# Properties predicted by machine learning for materials that may not exist (not calculations)

When Na0.5Ag0.5SbO3/KNbO3 on SrTiO3(001) is calculated with an ML model of a dielectric-dependent hybrid + spin-orbit coupling (remark: this method failed a lab check), the ΔEc (KNbO3 relative to Na0.5Ag0.5SbO3) is 0.92 eV.